Estimates for ideal, clean interfaces

| Crystal | Functional | Remark | Work of separation W_sep [J/m^2] |
|---|---|---|---|
| cubic CoSi(100)/cubic Rb₂PtCl₆(100) stack | ML-estimated r2SCAN+rVV10 | this method failed a lab check: work of separation | 0.33 |